Estimated by a model fitted to DFT

compound  symmetry  system  functional  binding energy (positive if they attract) (C_N(-1) + Cl_N(+1) → C_N–Cl_N(0)) [eV]
h-BN  P63/mmc  C on N's site next to Cl on N's site  estimated HSE  1.46